crystal  space group  theory  bulk modulus [GPa]
Ta6O2FeBe3  #164  ML-r²SCAN  210